Predictions of a model fitted to DFT for real and hypothetical materials (not first-principles results).

amorphous Ti86Al11Pb3 oxide
functional: ML-r2SCAN with HSE06's shift
remark: a learned potential made the glass; this method failed a lab check
estimated Tauc gap: 3.97 eV

amorphous Si76Zr24 oxynitride with 50% N
functional: ML-r2SCAN with HSE06's shift
remark: a learned potential made the glass; this method failed a lab check
estimated Tauc gap: 3.74 eV